# Output of a DFT surrogate

Compound & Space group & Theory & Bulk over shear modulus \\
\hline
MgSc4Te5 & I4/m & ML-r²SCAN & 1.96 \\
monoclinic Sr$_{8}$Mg$_{2}$Au & #12 & ML-r²SCAN & 2.27 \\
orthorhombic V$_{6}$GaAl$_{5}$ & #71 & ML-r²SCAN & 1.42 \\
tetragonal CrGeMoO$_{6}$ & #102 & ML-r2SCAN+U & 1.89 \\
tetragonal BaRhSn & #129 & ML-r2SCAN+rVV10 & 1.89 \\
monoclinic ScPd$_{5}$Au$_{4}$ & #14 & ML-r²SCAN & 3.49 \\
monoclinic MnTiTe$_{2}$ & #7 & ML-r2SCAN+rVV10 & 1.76 \\
orthorhombic BaTi$_{3}$Zn$_{4}$ & #47 & ML-r²SCAN & 2.05 \\
monoclinic MnSn$_{3}$O$_{8}$ & #5 & ML-r2SCAN+U & 2.10 \\
trigonal cadmium metaniobate & #162 & ML-r²SCAN & 2.66 \\
tetragonal CdAg$_{9}$In$_{2}$ & #123 & ML-r²SCAN & 3.99 \\
monoclinic MgTiBeO$_{4}$ & #5 & ML-r²SCAN & 2.05 \\
Ge4BiSb2 & R-3m & ML-r2SCAN+rVV10 & 1.76 \\
orthorhombic Pu$_{6}$GaO & #38 & ML-r²SCAN & 2.00 \\
monoclinic EuCu$_{2}$Te$_{2}$ & #12 & ML-r²SCAN & 2.36 \\
monoclinic hafnium tritelluride & #11 & ML-r2SCAN+rVV10 & 1.70 \\